Approximate values from a learned model for possibly hypothetical materials

Ba₇W₂Hf₄O₂₁ (R3̄m) by ML-r²SCAN -> vibrational free energy at 200 K 39.8 meV per atom
CaCr2O4 (P2/m) by ML-r²SCAN -> vibrational free energy at 200 K 66.1 meV per atom
ordered Ba₀.₇₅Sr₀.₂₅PdO₂ (I4/mmm) by ML-r²SCAN -> vibrational free energy at 200 K 31.1 meV per atom
Ag₅Mn₂F₁₂ (C2/m) by ML-r2SCAN+U -> vibrational free energy at 200 K 17.0 meV per atom